Machine-learning estimates:

| Crystal | Space group | Case | Method | Remark | Result |
|---|---|---|---|---|---|
| amorphous SiO<sub>2</sub>–HfO<sub>2</sub> dielectric stack incorporating a layer of C–Li–O with cation fractions of 50% C and 50% Li | - | - | ML-DFT (r2SCAN) | a learned potential made the glass; this method failed a lab check; the HfO2 is largely crystalline | Vth change -0.936 V |
| amorphous Ga20Sb47Se26Te7 | - | - | ML-r2SCAN+D3 | a learned potential made the glass | predicted bandgap without tail states 1.19 eV |
| strontium gadolinium oxide Sr<sub>3</sub>Gd<sub>4</sub>O<sub>9</sub> | R3, #146 | - | ML-hybrid DFT (HSE06) | - | ε<sub>inf</sub> 3.60 |
| BaAg<sub>2</sub>MgV<sub>2</sub>O<sub>8</sub> | P-3, #147 | Si dopant on a vanadium site | ML-r2SCAN with HSE06 band edges | further charges may be stable | charge-state transition level (0/−1) referenced to the VBM 1.11 eV |
| AlAs<sub>0.375</sub>P<sub>0.625</sub>/AlAs<sub>0.25</sub>P<sub>0.75</sub> heterojunction, (110) orientation, at the in-plane lattice constant of Ge | - | - | ML-HSE06 with spin–orbit coupling | this method failed a lab check | valence band offset ΔE<sub>v</sub> (positive if lower in AlAs<sub>0.25</sub>P<sub>0.75</sub>) 0.05 eV |
| Sc3FeC4 on α-Ga2O3(0001) | - | - | ML-DFT (r2SCAN) | - | interfacial energy -4.41 J/m² |
| Gd2Hf2O7 | C2/m | Zn on Hf's site | ML-DD-RSH-CAM | further charges may be stable | charge-state transition level (+1/0) referenced to the VBM 2.11 eV |
| (SnO<sub>2</sub>)<sub>0.639</sub>(ZrO<sub>2</sub>)<sub>0.314</sub>(In<sub>2</sub>O<sub>3</sub>)<sub>0.047</sub> glass | - | - | ML-r2SCAN+rVV10 | a learned potential made the glass | E 129 GPa |
| Mn-Fe-Co compound MnFeCo<sub>2</sub> | Fm-3m, #225 | (110) face | ML-DFT (r2SCAN) | - | surface energy γ 2.65 J/m² |
| C<sub>6</sub>H<sub>5</sub>FN<sub>2</sub>O<sub>2</sub> | P2<sub>1</sub>/c, #14 | - | ML-hybrid DFT (HSE06) | - | predicted band gap 3.78 eV |
| ErH2/ZnO(0001) interface | - | - | ML-DFT (r2SCAN) | - | interfacial energy -5.25 J/m² |
| indium tantalum oxide In<sub>2</sub>TaO<sub>5</sub> | P1, #1 | - | ML-DFT (r2SCAN) | - | average linear thermal expansivity at room temperature 5.2 ppm/K |
| Ni<sub>3</sub>Si in contact with AlP(001) | - | - | ML-DFT (r2SCAN) | - | interfacial energy 1.18 J/m² |
| Th-Co-Sn compound ThCo<sub>2</sub>Sn<sub>3</sub> | Cmmm, #65 | (010) face | ML-DFT (r2SCAN) | - | r2SCAN-calculated adsorption energy E<sub>ads</sub> for CH<sub>3</sub> 0.27 eV |
| strontium aluminum silicide SrAl<sub>2</sub>Si<sub>2</sub> | P6<sub>3</sub>/mmc, #194 | (10-11) face | ML-DFT (r2SCAN) | - | surface energy γ 0.79 J/m² |
| titanium gold carbide Ti<sub>4</sub>AuC<sub>2</sub> | Cmcm, #63 | (023) face | ML-DFT (r2SCAN) | - | vacuum work function 3.77 eV |